These calculated values have been blurred a little, so none is exact

| Crystal | Space group | Case | Method | Remark | Result |
|---|---|---|---|---|---|
| zinc-blende GaSb | F-43m | Si_Sb-V_Sb complex | approximate HSE06 | Si_Sb–v_Sb(-2) can rearrange into a lower defect; the host may rearrange around Si_Sb–v_Sb(-2); Si_Sb–v_Sb can rearrange into a lower defect; v_Sb(-1) can rearrange into a lower defect; v_Sb can rearrange into a lower defect | binding energy (positive if they attract) (Si_Sb(-1) + v_Sb(-1) → Si_Sb–v_Sb(-2)) 0.06 eV |
| α-quartz SiO2 | - | Cu atom at an interstitial site beside Ge replacing a Si atom | approximate HSE06 | - | binding energy for all-neutral constituents 0.72 eV |
| β-Si3N4 | - | Mg substituting for Si directly beside the C-on-N substitution | approximate HSE06 | C_N–Mg_Si can rearrange into a lower defect | association energy for C_N(0) + Mg_Si(-1) → C_N–Mg_Si(-1) 0.72 eV |
| 4H-SiC | P63mc | vanadium (V, which isn't a vacancy) on Si's site next to interstitial C | approximate HSE06 | - | binding energy (positive if they attract) (vanadium_Si(0) + C_i(0) → vanadium_Si–C_i(0)) 1.82 eV |
| BN | F-43m | C on B's site next to O on N's site | approximate HSE06 | - | fixed-charge binding energy for C_B(0) + O_N(+1) → C_B–O_N(+1) 1.57 eV |
| wurtzite AlN | P63mc | Ti on the Al sublattice as a nearest neighbour of interstitial H | approximate HSE06 | - | binding energy of the complex formed via Ti_Al(-1) + H_i(-1) → Ti_Al–H_i(-2) 0.11 eV |
| wurtzite GaN | - | Be_Ga-Mn_Ga pair | approximate HSE06 | - | binding energy associated with Be_Ga(-1) + Mn_Ga(0) → Be_Ga–Mn_Ga(-1) 0.1 eV |
| β-Ga2O3 | - | substitutional Ti on the Ga site paired with Ge substituting for Ga at nearest-neighbour distance | approximate HSE06 | - | complex binding energy for total charge +1 -0.38 eV |
| zinc-blende CdTe | F-43m | vacant Te site as a nearest neighbour of Ga occupying one Cd site | approximate HSE06 | - | binding energy (positive if they attract) (between neutral defects) 0.6 eV |
| rock-salt MgO | - | substitutional Ti on the Mg site in the first coordination shell of a single H interstitial | approximate HSE06 | - | binding energy of the complex formed via Ti_Mg(+1) + H_i(+1) → Ti_Mg–H_i(+2) -0.72 eV |
| θ-Al2O3 | - | complex of hafnium substituting for aluminum and hafnium substituting for aluminum | approximate HSE06 | - | binding energy (positive if they attract) (between neutral defects) 1.02 eV |
| quartz-type GeO2 | - | complex of Al on the Ge site and Hf at a Ge site | approximate HSE06 | - | neutral binding energy 0.13 eV |
| Hf0.5Zr0.5O2 in hafnia's polar orthorhombic form, with Hf and Zr in alternate (001) planes | - | N-on-O substitution adjacent to one La atom in place of a host Zr atom | approximate HSE06 | - | binding energy (attraction positive) for La_Zr(-1) + N_O(+3) → La_Zr–N_O(+2) 0.58 eV |
| bixbyite Y2O3 | - | Ca_Y-Ca_Y pair | approximate HSE06 | - | binding energy (Fermi level at mid-gap) -0.48 eV |
| cubic BAs | F-43m | Be_B-V_As pair | approximate HSE06 | Be_B–v_As can rearrange into a lower defect; v_As(0) can rearrange into a lower defect | binding energy in the neutral charge state 2.36 eV |
| monoclinic HfO2 | - | Sn_Hf-Sr_Hf complex | approximate HSE06 | the host may rearrange around Sn_Hf–Sr_Hf(+1); a lower state of Sn_Hf–Sr_Hf(+1) may be missing; the host may rearrange around Sr_Hf(+1) | binding energy associated with Sn_Hf(0) + Sr_Hf(+1) → Sn_Hf–Sr_Hf(+1) 0.47 eV |
| tetragonal SrTiO3 | - | Na_Sr-V_O complex | approximate HSE06 | sensitive to the host's soft mode; the perfect host can distort, which the reference lacks | neutral binding energy 2.27 eV |
| ZB GaAs | - | substitutional In on the Ga sublattice beside C on the As site | approximate HSE06 | - | charge-neutral pair binding energy -0.86 eV |
| bixbyite In2O3 | - | Si occupying one In site in the first coordination shell of a single Zr atom replacing In | approximate HSE06 | - | pair binding energy for a Fermi level at the host's own trapped hole's level 0.15 eV |
| zinc-blende InP | - | complex of the N-on-P substitution and interstitial H at nearest-neighbour separation | approximate HSE06 | - | Fermi-level-dependent binding energy at the valence band's top 1.56 eV |
| rutile SnO2 | P42/mnm | Sb substituting for Sn adjacent to a vacant Sn site | approximate HSE06 | Sb_Sn–v_Sn(+1) can rearrange into a lower defect; the host may rearrange around Sb_Sn–v_Sn(+1); Sb_Sn–v_Sn can rearrange into a lower defect; v_Sn(0) can rearrange into a lower defect; the host may rearrange around v_Sn(0); v_Sn can rearrange into a lower defect | binding energy evaluated at the valence band's top 0.37 eV |
| c-Si | - | nearest-neighbour pair of As substituting for Si and N at a site normally held by Si | approximate HSE06 | - | equilibrium binding energy at mid-gap 1.01 eV |
| monoclinic ZrO2 | - | Sc_Zr-Si_Zr complex | approximate HSE06 | - | pair binding energy (Sc_Zr(-1) + Si_Zr(+1) → Sc_Zr–Si_Zr(0)) 0.51 eV |
| C-type Sc2O3 | - | H at an interstitial site next to the V_Sc defect | approximate HSE06 | the host may rearrange around v_Sc–H_i(+1) | pair binding energy at total charge +1 1.11 eV |